Within ML-DFT (r2SCAN), a dilute Ti solute in Cu (Fm-3m) is found to have a heat of solution with respect to the pure elemental solute of 0.26 eV. The (10$\bar{1}$) surface of TiGe$_2$O$_6$ (C2/c, no. 15) was studied in ML-r2SCAN+rVV10, where its valence band maximum below the vacuum level equals 8.23 eV. Within ML-DFT (r2SCAN), Be$_3$In$_2$Se$_6$ (P2$_1$, no. 4) (temperature: 300) is found to have an isotropic average of the lattice thermal conductivity tensor at 300 K without isotopic disorder (phonon Boltzmann equation, r2SCAN meta-GGA) of 5.8 W/mK. CuIr$_3$ (Pmm2, no. 25) was studied in ML-hybrid DFT (HSE06), where its estimated band gap equals 0.00 eV. Hf$_2$Au on a β-Ga$_2$O$_3$ (100) substrate was studied in ML-DFT (r2SCAN), where its interfacial energy per unit area (γ$_{int}$) equals -3.73 J m-2. Ag$_2$PbF$_4$ (I4$_1$/amd, no. 141) was studied in ML-hybrid DFT (HSE06), where its estimated band gap equals 3.87 eV. Within ML-RPBE, the (001) surface of SmRh2B2C (I4/mmm) is found to have an E$_{ad}$ of H using RPBE of -0.42 eV. Within ML-HSE06 + spin-orbit coupling, In$_{0.4375}$Ga$_{0.5625}$As/In$_{0.5625}$Ga$_{0.4375}$As$_{0.625}$Sb$_{0.375}$, strained to InAs (110) (remark: this method failed a lab check) is found to have a conduction band offset E$_c$(second layer) − E$_c$(first layer) of 0.33 eV. Within ML-r2SCAN+rVV10, CuNbO$_3$F (P$\bar{1}$, no. 2) is found to have an electron band mass of 10.3 m₀. Ba$_{0.5}$Sr$_{0.5}$HfO$_3$/NaTa$_{0.5}$Sb$_{0.5}$O$_3$, strained to Ba$_{0.5}$Pb$_{0.5}$SnO$_3$ (001) was studied in an ML model of a dielectric-dependent hybrid + spin-orbit coupling (remark: this method failed a lab check), where its conduction band offset E$_c$(second layer) − E$_c$(first layer) equals -1.52 eV. Within ML-hybrid DFT (HSE06), K$_{Ra}$ in Ra$_3$W$_2$O$_9$ (R$\bar{3}$c, no. 167) (remark: further charges may be stable) is found to have an ε(0/−) − E$_v$ of 0.77 eV. Within ML-DFT (r2SCAN), a neutral Se vacancy in Cd4Te2SeS (I-42m) (Se-rich) is found to have a ΔE$_f$ of 2.93 eV. Ag3NbO4 (P-43m) was studied in ML-r2SCAN+rVV10, where its shear modulus G equals 7.6 GPa. Within ML-DFT (r2SCAN), amorphous 55In$_2$O$_3$-45Bi$_2$O$_3$ (mol%) (remark: a learned potential made the glass) is found to have an ε(0) of 20.8. H$_{i}$ in distrontium silicide (Sr$_2$Si) (Pnma, no. 62) (in the growth that favours it most) was studied in ML-r2SCAN with HSE06 band edges (remark: further charges may be stable), where its defect formation energy at mid-gap equals 0.56 eV. Within ML-r2SCAN with HSE06 band edges, Ti$_2$AlC on a ZnO (0001) substrate (remark: this method failed a lab check) is found to have an n-type Schottky barrier height of -0.58 eV. Ba2NbO(PO4)2F (P21) was studied in ML-DFT (r2SCAN), where its high-frequency dielectric constant equals 2.92. Within ML-DFT (r2SCAN), the (110) surface of CoNi$_3$Pt$_2$ (Pmm2, no. 25) is found to have an electron work function of 5.06 eV. Ca$_6$RhAg$_5$ (Cmmm, no. 65) was studied in ML-DFT (r2SCAN), where its ω$_p$ equals 4.87 eV. The (102) surface of CuCd$_2$InS$_4$ (I$\bar{4}$2m, no. 121) was studied in ML-DFT (r2SCAN), where its surface formation energy equals 0.51 J m-2. Within ML-DFT (r2SCAN), KSr$_8$ (I4/mmm, no. 139) is found to have an ω$_p$ of 2.62 eV. The (100) surface of KBr$_7$ (Cmcm, no. 63) was studied in ML-r2SCAN+rVV10, where its valence band maximum below the vacuum level equals 6.53 eV. SrCr$_6$Cu$_2$Ag$_3$O$_{12}$ (P$\bar{6}$m2, no. 187) was studied in ML-r2SCAN+U, where its shear modulus G equals 56 GPa. Si$_{0.78125}$Ge$_{0.21875}$/Si$_{0.59375}$Ge$_{0.40625}$, strained to Ge (001) was studied in ML-HSE06 + spin-orbit coupling (remark: this method failed a lab check), where its valence band offset E$_v$(first layer) − E$_v$(second layer) equals -0.09 eV. Within ML-DFT (r2SCAN), the (10$\bar{1}$1) surface of Rb$_2$Ba$_2$SbP (P$\bar{6}$m2, no. 187) (from the bulk band edges) is found to have a valence band maximum below the vacuum level of 2.12 eV. Cr$_{Bi}$ in B$_6$Bi (R$\bar{3}$m, no. 166) (in the growth that favours it most) was studied in ML-r2SCAN with HSE06 band edges (remark: further charges may be stable), where its defect formation energy at mid-gap equals 2.27 eV. A dilute S solute in Pt (Fm-3m) was studied in ML-DFT (r2SCAN), where its heat of solution with respect to the pure elemental solute equals 1.76 eV. the 1L-BiOCl/PtTe interface was studied in ML-r2SCAN+rVV10 with HSE06 band edges (remark: this method failed a lab check), where its n-type Schottky barrier height equals 0.15 eV. Within ML-DFT (r2SCAN), Zn$_3$Ta$_2$O$_8$ (C2/c, no. 15) is found to have an orientation-averaged linear expansion coefficient α(300 K) of 3.5 ppm/°C. Within ML-r2SCAN+rVV10, Sb(0001) on Ni2B(101) (CuAl2 structure) (remark: this method failed a lab check) is found to have a W$_{sep}$ of 2.01 J m-2. Within an ML model of a learned potential, amorphous Sb$_{13}$Ge$_{17}$As$_7$Se$_{63}$ is found to have a volumetric mass density of 4.39 g/cm³. NbVO$_5$ (Cc, no. 9) was studied in ML-r2SCAN+U+rVV10, where its shear modulus G equals 39.6 GPa.